Values estimated by a neural network for known or invented materials (not simulated directly).

[an ML model of a dielectric-dependent hybrid with spin–orbit coupling] CaSnO3/LaScO3 interface, pseudomorphic on YScO3(001) (remark: this method failed a lab check): barrier height for electrons going from CaSnO3 to LaScO3 = 2.2 eV
[ML-r2SCAN] Y6GaS5 (space group C2/m): intraband plasma frequency = 4.3 eV
[ML-r²SCAN with HSE06 band edges] TaB2 deposited on Si(111), with interfacial Pd (remark: this method failed a lab check): n-type barrier height = 0.6 eV
[ML-r²SCAN with HSE06 band edges] Ta2Ca5Si6O22 (space group P42/mnm), V_O, in the growth that favours it most (remark: further charges may be stable): formation energy (E_F = E_g/2) = -0.1 eV
[ML-r²SCAN+rVV10] NdB6(111) (Pm-3m)/MoP(0001) (P-6m2) (remark: this method failed a lab check): separation work = 3.5 J/m^2
[ML-r²SCAN+rVV10] In2AgPTe2 (space group Cmc21): electron effective mass m* = 0.07 m_e
[ML-HSE06] CaNi3C4O12 (space group R32): estimated VBM–CBM gap = 5.2 eV
[ML-HSE06 with spin–orbit coupling] In0.5625Al0.4375As/GaAs on GaAs(001) (remark: this method failed a lab check): barrier height for electrons going from In0.5625Al0.4375As to GaAs = 0.0 eV
[ML-r²SCAN+rVV10] Li2PoBr4Cl2 (space group P21/c): electron effective mass m* = 1.1 m_e
[ML-r²SCAN+U] V4MoO12 (space group P-1) (remark: without LO-TO splitting): highest Γ-point phonon frequency = 987 cm-1
[ML-r2SCAN] GaTm2Si3 (space group Imm2): G = 45 GPa
[ML-r2SCAN] WSr3N4 (space group C2/c): lattice contribution to the thermal conductivity at 300 K (directional average, single isotope per element, r2SCAN + BTE) = 1.9 W/mK